Rough figures, taken from calculations and perturbed at random

diamond cubic Si, one O atom in an interstitial position adjacent to Pt on the Si sublattice by approximate HSE06 -> binding energy (positive if they attract) (between neutral defects) 0.45 eV
wurtzite GaN, nearest-neighbor pair of a F_i interstitial and sulfur at a nitrogen site by approximate HSE06 (remark: F_i can rearrange into a lower defect) -> neutral complex dissociation energy 3.3 eV
α-quartz SiO2 in P3221, nearest-neighbor pair of a V_Si vacancy and P at a Si site by approximate HSE06 (remark: P_Si–v_Si(-1) has rearranged away from the named sites; the host may rearrange around P_Si–v_Si(-1); the host may rearrange around v_Si(-2)) -> binding energy (positive if they attract) (P_Si(+1) + v_Si(-2) → P_Si–v_Si(-1)) 3.47 eV
4H-SiC, complex of a boron substitutional on silicon and a vanadium substitutional on silicon by approximate HSE -> association energy for B_{Si}⁻ + vanadium_{Si}⁺ -> (B_{Si}-vanadium_{Si})⁰ (positive means attraction) 0.47 eV
monoclinic HfO2 in P21/c, lanthanum on the hafnium site next to magnesium at a hafnium site by approximate HSE06 (remark: the host may rearrange around La_Hf–Mg_Hf(0)) -> reaction energy gain for La_Hf(0) + Mg_Hf(0) → La_Hf–Mg_Hf(0) 1.13 eV
monoclinic ZrO2, Ca occupying one Zr site as a nearest neighbour of Ti occupying one Zr site by approximate HSE06 (remark: the host may rearrange around Ca_Zr–Ti_Zr(0); the host may rearrange around Ca_Zr(0)) -> neutral binding energy 0.62 eV